the Zn(0001)/Y₂O₃(110) interface was studied in ML-r2SCAN+rVV10 with HSE06 band edges, where its Schottky barrier height for electrons equals 2.13 eV. Within ML-r2SCAN+rVV10 with HSE06 band edges, a rhombohedral Ni₃Se₂(101̄1) contact on orthorhombic Rb₂ZnCl₄(001) (remark: this method failed a lab check) is found to have a Schottky barrier height for electrons of 2.45 eV. Within ML-r2SCAN+rVV10 with HSE06 band edges, a hexagonal RhTe(101̄0) contact on cubic ZnS(110) (remark: this method failed a lab check) is found to have a Schottky barrier height for electrons of 1.81 eV. the copper bismuth oxide Cu₄Bi₂O (Cmcm) was studied in ML-r2SCAN+rVV10, where its formation energy per atom equals -0.13 eV atom⁻¹.